KIn(SeO4)2 (R-3) by ML-DFT (r2SCAN) -> electron effective mass along [001] 0.6 m0
Sb2MgMnS4Br2 (C2/m) by ML-DFT (r2SCAN) -> electron effective mass along [001] 1.3 m0
Al2Mg2S5 (P-3m1) by ML-r²SCAN+rVV10 -> electron effective mass along [001] 1.3 m0
ScPoCl (Pmmn) by ML-r²SCAN+rVV10 -> electron effective mass along [001] 4 m0
LaBS3 (Pnma) by ML-DFT (r2SCAN) -> electron effective mass along [001] 2.5 m0
Fr3PrP2O8 (P-3m1) by ML-DFT (r2SCAN) -> electron effective mass along [001] 0.5 m0
lanthanum phosphate (P4/nbm) by ML-DFT (r2SCAN) -> electron effective mass along [001] 12 m0
Pb2(SO4)3 (R-3) by ML-DFT (r2SCAN) -> electron effective mass along [001] 3 m0
BaZnSiS4 (Ama2) by ML-r²SCAN+rVV10 -> electron effective mass along [001] 0.5 m0
PtBeMgO4 (Imma) by ML-DFT (r2SCAN) -> electron effective mass along [001] 0.8 m0
Nb2Ag2SrO7 (C2/c) by ML-DFT (r2SCAN) -> electron effective mass along [001] 0.8 m0
Sc4Ba6Se4S9 (P1) by ML-r²SCAN+rVV10 -> electron effective mass along [001] 0.9 m0